# Output of a DFT surrogate (not simulated directly)

[ML-r²SCAN with HSE06 band edges] α-Ga₂O₃(0001) contacted by MgCu₂ (remark: this method failed a lab check): n-type barrier height = 0.26 eV
[ML-r²SCAN with HSE06 band edges] diamond(100) contacted by Lu (remark: this method failed a lab check): n-type barrier height = 4.25 eV
[ML-r2SCAN] Br4 Ce2 O1 Te1 in P2₁/c: directionally averaged lattice thermal conductivity κl at 300 K for a monoisotopic composition (Peierls–Boltzmann equation, r2SCAN) = 0.75 W/m·K
[ML-r²SCAN+rVV10 with HSE06 band edges] monolayer GaSe on Re(0001) (remark: this method failed a lab check): n-type barrier height = 0.74 eV
[ML-r2SCAN] Ba1 In3 Si1 in Pm: incompressibility = 42.5 GPa
[ML-r2SCAN] Au3 Be3 Ca18 Mg3 Ni1 Rh3 in Cm: Drude plasma frequency = 2.24 eV
[an ML model of the study of a defect (r²SCAN, against HSE06's band edges)] SnS2 in Fd-3m, interstitial Au (remark: further charges may be stable): defect formation energy at mid-gap under the most favorable growth conditions = 0.20 eV
[ML-r²SCAN, quasi-harmonic to first order] Cu3 Mg2 Pd1 in P1: average linear CTE at 300 K (r2SCAN) = 16.1 10⁻⁶/K